# Learned estimates of DFT results

With ML-r2SCAN meta-GGA, we obtain for Ti2NbSi (P4/mmm) a G of 66 GPa.
With ML-r2SCAN meta-GGA, we obtain for ZrMoC2 (P63/mmc) a G of 198 GPa.